| crystal | space group | functional | remark | result |
|---|---|---|---|---|
| ordered Ga0.75Al0.25N | #166 | ML-r2SCAN | - | modulus of rigidity (G) 144 GPa |
| 71TeO2-29Ta2O5 glass (mol%) | - | ML-r2SCAN | a learned potential made the glass | dielectric constant κ (static) 21.6 |
| amorphous Fe44Nb30Hf14Si12 | - | ML-r2SCAN | a learned potential made the glass; the modulus is about 15% above a fully relaxed glass's | Young's modulus 131 GPa |
| SrMnGa | #189 | ML-r2SCAN | - | formation energy -0.22 eV/atom |